Estimates for ideal, clean interfaces

At the estimated r2SCAN+rVV10 level, FeB-type ZrGe(110)/tetragonal Pt3Ge(112) shows a work of separation of 3.8 J/m².

According to estimated r2SCAN+rVV10, P212121 BeO2H2(001) on Cmce Ba2PdF6(100) has a work of separation of 1.6 J/m².

According to estimated r2SCAN+rVV10, TiSi2(010) [Fddd]/hexagonal LiPd(0001) has a work of separation of 3.4 J/m².

At the estimated r2SCAN+rVV10 level, orthorhombic YSi(111)/trigonal SrMg2N2(10-11) (remark: this method failed a lab check: work of separation) shows a work of separation of 1 J/m².